| compound | symmetry | theory | largest atomic moment [μB] |
|---|---|---|---|
| PtV$_{4}$AlTa$_{2}$ | #25 | ML-r²SCAN | 0.72 |